These calculated values have been blurred a little, so none is exact.

Turning to Zn_i diffusion in orthorhombic Si2N2O (neutral), the approximate r²SCAN migration energy barrier along the [0 0 1] direction amounts to about 0.77 eV.
For P_Ge or P_Si at the Ge/Si0.25Ge0.75(001) heterointerface (0.79·10¹⁴ at./cm²) (remark: the alloy is an ordered stand-in), the E(solute at interface) − E(solute in bulk Si0.25Ge0.75) expected from approximate r²SCAN is about 0.03 eV.
For the conduction band discontinuity ΔE_c (positive if higher in the top layer) for 1L-WS2/1L-MoTe2, the approximate r2SCAN+rVV10 with HSE06 band edges value is about 0.3 eV.
For an interstitial fluorine atom at the interface of In0.5Al0.5As grown on (001)-oriented In0.5Ga0.5As (1.44·10¹⁴ at./cm²), the E(solute at interface) − E(solute in bulk In0.5Ga0.5As) expected from approximate HSE06 is -0.7 eV.
With exchange and correlation described by approximate r2SCAN (VASP, on a learned potential's structure, coarse mesh), the grain boundary segregation energy per defect for a Σ5(100) twist grain boundary in Mo (structure 2) with a vacancy at the compressed site is about -1.46 eV.
Within the approximate r2SCAN+rVV10 approximation, the work of adhesion W_adh for rigid separation for single-layer ZrS2 on a Mo(100) electrode (remark: the sheet didn't stay whole) takes the value about 3.27 J m⁻².
Modelling InP/In0.5625Al0.4375As on InP(110) with approximate HSE06 with spin–orbit coupling, one finds that the conduction band discontinuity ΔE_c (positive if higher in the second layer) is 0.2 eV.
The partitioning energy (bulk Si minus bulk Si0.75Ge0.25) obtained with approximate r²SCAN for interstitial O at the Si/Si0.75Ge0.25(001) interface (1.66·10¹⁴ at./cm²) (remark: the alloy is an ordered stand-in; a nearly equal site gives another shift) is 0.07 eV.
Entry for the Al0.0625Ga0.9375As0.5625Sb0.4375/In0.0625Al0.9375As0.8125Sb0.1875 interface on a (001) InP substrate: approximate HSE06 with spin–orbit coupling conduction band discontinuity ΔE_c (positive if higher in the second layer) = about 0.14 eV.
If approximate r²SCAN is used for the Va_S-F_S complex in 2H-MoS2, the resulting ε(0/1-) − E_v is 0.9 eV.
What does approximate r2SCAN (VASP, relaxed) give for the ΔE_seg (bulk reference) of Sb for Si in plane 5 (site 8, with 4 Si as neighbours) at a contact of amorphous Ti0.50Si0.50 on Si, wide sample 1? -0.2 eV.
The migration energy barrier along the [0 0 1] direction for Mo_i diffusion in zircon-type ZrSiO4 (+6 charge state), according to approximate r²SCAN, is 1.52 eV.
[approximate r²SCAN] The segregation free energy at grain boundaries (ΔF_seg) for Zn in Ru at 750 K is -0.5 eV.
Q: What is the approximate r²SCAN pairing energy (Ga_Al[0] + Va_O[2+] → (Ga_Al-Va_O)[2+], > 0 is attractive) for the Va_O-Ga_Al complex in sapphire (Al2O3)? A: about 0.60 eV.
